{"formula": "InAlP2", "sg": "P-4m2", "case": "Al and In on each other's sites, charge: 0", "xc": "ML-DFT (r2SCAN)", "close anti-site pair energy [eV]": -0.08}
{"formula": "TaB2 on GaAs(110)", "xc": "ML-DFT (r2SCAN)", "γ_int [J/m²]": 1.29}
{"formula": "BiGaO3/BiAl0.25Sc0.75O3 on SrTiO3(001)", "xc": "an ML model of a dielectric-dependent hybrid + spin-orbit coupling", "remark": "this method failed a lab check", "conduction band offset (BiAl0.25Sc0.75O3 relative to BiGaO3) [eV]": 0.25}
{"formula": "AgTaO3/PbHf0.5Ti0.5O3 heterostructure, (001) orientation, at the in-plane lattice constant of SrTiO3", "xc": "an ML model of a dielectric-dependent hybrid + spin-orbit coupling", "remark": "this method failed a lab check", "valence band offset (AgTaO3 relative to PbHf0.5Ti0.5O3) [eV]": -0.36}
{"formula": "Sc3AlCdSb4Te10", "sg": "P21", "xc": "ML-DFT (r2SCAN)", "directionally averaged lattice thermal conductivity κl at 300 K for a monoisotopic composition (Peierls–Boltzmann equation, r2SCAN) [W/m-K]": 0.90}
{"formula": "amorphous Zn52Mg24Ga15Te9 oxide", "xc": "ML-r2SCAN+rVV10", "remark": "a learned potential made the glass", "gravimetric density [g/cm³]": 4.96}
{"formula": "P63/mmc V2AlC(0001) on I41/amd Mg2NF(001)", "xc": "ML-r2SCAN+rVV10 with HSE06 band edges", "remark": "this method failed a lab check", "n-type Schottky barrier [eV]": 1.04}
{"formula": "Ca2Co2Ge2N", "sg": "C2/m", "case": "(111) surface", "xc": "ML-DFT (r2SCAN)", "surface energy σ [J/m²]": 1.08}
{"formula": "Sc-terminated ScB2(11−21) (aluminium diboride type)/Al(001) interface", "xc": "ML-r2SCAN+rVV10", "remark": "this method failed a lab check", "work of separation [J/m²]": 2.14}
{"formula": "Sc3InIr8", "sg": "P1", "xc": "ML-DFT (r2SCAN)", "Drude plasma energy ħΩ_p [eV]": 2.34}
{"formula": "LaY2Al2Zn2Ni3Pt", "sg": "#44", "xc": "ML-DFT (r2SCAN)", "enthalpy of formation [eV atom⁻¹]": -0.63}
{"formula": "Al-terminated Ti3AlC2(0001) (312 MAX type)/Rh(111) interface", "xc": "ML-r2SCAN+rVV10", "remark": "this method failed a lab check", "work of separation [J/m²]": 4.93}
{"formula": "amorphous Ge43S30Se27", "xc": "ML-r2SCAN+rVV10", "remark": "a learned potential made the glass", "gravimetric density [g/cm³]": 3.95}
{"formula": "CdGa2S4", "sg": "#82", "case": "point defect S_Ga", "xc": "ML-hybrid DFT (HSE06)", "remark": "further charges may be stable", "transition level ε(1+/0) measured from the VBM [eV]": 1.23}
{"formula": "TiNbSbO6", "sg": "#1", "xc": "ML-DFT (r2SCAN)", "me* [mₑ]": 2.9}
{"formula": "CaZnS2", "sg": "#33", "case": "(210)-oriented surface, from the bulk band edges", "xc": "ML-DFT (r2SCAN)", "VBM depth below vacuum [eV]": 5.69}
{"formula": "amorphous Al65Ge20As15", "xc": "ML-r2SCAN+rVV10", "remark": "a learned potential made the glass", "per-atom formation energy [eV atom⁻¹]": -0.05}
{"formula": "Sr-terminated SrHfO3(010) (orthorhombic perovskite type)/Sr(111) interface", "xc": "ML-r2SCAN+rVV10", "remark": "this method failed a lab check", "work of separation [J/m²]": 0.86}
{"formula": "Li3Ga7Te12At3Au3", "sg": "#115", "case": "temperature: 300", "xc": "ML-r2SCAN+rVV10", "directionally averaged lattice thermal conductivity κl at 300 K for a monoisotopic composition (Peierls–Boltzmann equation, r2SCAN) [W/m-K]": 0.59}
{"formula": "Dy3FeO7", "sg": "#20", "xc": "ML-DFT (r2SCAN)", "high-frequency dielectric constant ε∞ (r2SCAN)": 6.85}
{"formula": "PdZn on 4H-SiC(0001)", "xc": "ML-DFT (r2SCAN)", "γ_int [J/m²]": 1.71}
{"formula": "Sr2BiSb", "sg": "#166", "xc": "ML-r2SCAN+rVV10", "Drude plasma energy ħΩ_p [eV]": 2.11}
{"formula": "Y2Ge2O7", "sg": "#15", "case": "temperature: 300", "xc": "ML-DFT (r2SCAN)", "directionally averaged lattice thermal conductivity κl at 300 K for a monoisotopic composition (Peierls–Boltzmann equation, r2SCAN) [W/m-K]": 4.7}
{"formula": "Rb2Ti21O6I18", "sg": "#189", "xc": "ML-DFT (r2SCAN)", "bulk modulus B [GPa]": 21.9}